Rough figures, taken from calculations and perturbed at random.

The ΔEv (PbTe relative to Bi2Se3) obtained with approximate r2SCAN+rVV10 with HSE06 band edges for the cubic PbTe (111)/rhombohedral Bi2Se3 (0001) heterojunction is about 1.5 eV.
When a Sc3Hf gate on SiO2 (remark: a learned potential made the glass) is treated with approximate DFT-r2SCAN, the unrelaxed Wad is about 4.47 J m⁻².
System: Ag_i diffusion in polar orthorhombic hafnium(IV) oxide (Pca2_1, charge state +1); functional: approximate DFT-r2SCAN; upper limit of the migration energy for three-dimensional diffusion: about 1.98 eV.
According to approximate DFT-r2SCAN, the ΔEm for 3D migration for O_i diffusion in zinc-blende aluminium arsenide (F-43m, charge state -2) equals about 2.7 eV.
